Estimates for ideal, clean interfaces

With ML-estimated r2SCAN+rVV10, we obtain for Pnma Ru2Si(001) on P6/mmm VB2(10-12) an ideal work of separation of 4.6 J/m².
With ML-estimated r2SCAN+rVV10, we obtain for hexagonal TaSi2 (0001) grown on trigonal HfS2 (0001) (remark: this method failed a lab check: work of separation) an ideal work of separation of 0.74 J/m².
Calculations on cubic Ac (111) grown on tetragonal HfO2 (100) with ML-estimated r2SCAN+rVV10 (remark: this method failed a lab check: work of separation) yield an ideal work of separation of 1.58 J/m².
Calculations on cubic ZrRu (100) grown on tetragonal WSi2 (101) with ML-estimated r2SCAN+rVV10 yield an ideal work of separation of 5 J/m².
Calculations on cubic Nb (110) grown on cubic ZrO2 (110) with ML-estimated r2SCAN+rVV10 (remark: this method failed a lab check: work of separation) yield an ideal work of separation of 2.24 J/m².
Calculations on Sr (001) on top of ZrSi2 (001) (C49 structure) with ML-estimated r2SCAN+rVV10 (remark: this method has passed no lab check, and failed one on pairs that react) yield an ideal work of separation of 1.52 J/m².
Calculations on tetragonal TiAl (001) grown on tetragonal BaMoO4 (101) with ML-estimated r2SCAN+rVV10 (remark: this method failed a lab check: work of separation) yield an ideal work of separation of 1.84 J/m².
With ML-estimated r2SCAN+rVV10, we obtain for cubic CuS2 (110) grown on rhombohedral Ni3Se2 (10-11) an ideal work of separation of 0.9 J/m².
With ML-estimated r2SCAN+rVV10, we obtain for cubic Ir2P (111) grown on trigonal Ge2Sb2Te5 (0001) (remark: this method failed a lab check: work of separation) an ideal work of separation of 1.24 J/m².
With ML-estimated r2SCAN+rVV10, we obtain for cubic Rh2P (100) grown on cubic Au (100) an ideal work of separation of 3.28 J/m².
With ML-estimated r2SCAN+rVV10, we obtain for hexagonal CdS (11-20) grown on tetragonal Ca4P2O (001) an ideal work of separation of 0.75 J/m².
Calculations on cubic ThP (100) grown on rhombohedral InF3 (11-20) with ML-estimated r2SCAN+rVV10 (remark: this method failed a lab check: work of separation) yield an ideal work of separation of 2.11 J/m².
With ML-estimated r2SCAN+rVV10, we obtain for monoclinic HgCdO2 (11-1) grown on orthorhombic CaCl2 (100) an ideal work of separation of 0.83 J/m².
Calculations on Cmce Ga(100) on Im-3m Nb(110) with ML-estimated r2SCAN+rVV10 yield an ideal work of separation of 3.46 J/m².
Calculations on Ca(111) on Mo2B(101) (CuAl2 structure) with ML-estimated r2SCAN+rVV10 (remark: this method has passed no lab check, and failed one on pairs that react) yield an ideal work of separation of 2.48 J/m².
With ML-estimated r2SCAN+rVV10, we obtain for Pm-3m LaPb3(110) on Fm-3m ZrC(100) an ideal work of separation of 1.58 J/m².
Calculations on cubic Ni (111) grown on tetragonal AlInAs2 (100) [zincblende (110)] with ML-estimated r2SCAN+rVV10 (remark: this method failed a lab check: work of separation) yield an ideal work of separation of 2.31 J/m².
Calculations on Cmc21 Ca3Ti2O7(100) on Fm-3m Ar(100) with ML-estimated r2SCAN+rVV10 yield an ideal work of separation of 0.19 J/m².
With ML-estimated r2SCAN+rVV10, we obtain for TiAl (101) on top of Sn-terminated Ti2SnC (0001) (211 MAX structure) (remark: this method has passed no lab check, and failed one on pairs that react) an ideal work of separation of 2.8 J/m².
Calculations on cubic Ta (100) grown on rhombohedral MgCN2 (01-12) with ML-estimated r2SCAN+rVV10 (remark: this method failed a lab check: work of separation) yield an ideal work of separation of 1.7 J/m².
Calculations on tetragonal Nb5Se4 (100) grown on trigonal Nd2O2Se (0001) with ML-estimated r2SCAN+rVV10 (remark: this method failed a lab check: work of separation) yield an ideal work of separation of 0.45 J/m².
With ML-estimated r2SCAN+rVV10, we obtain for cubic LaS (100) grown on monoclinic HfTe3 (001) an ideal work of separation of 1.42 J/m².
Calculations on trigonal Nd2O2Se (0001) grown on rhombohedral CdCl2 (0001) with ML-estimated r2SCAN+rVV10 yield an ideal work of separation of 0.5 J/m².
Calculations on tetragonal Ti2N (110) grown on cubic Rb2O (111) with ML-estimated r2SCAN+rVV10 (remark: this method failed a lab check: work of separation) yield an ideal work of separation of 0.76 J/m².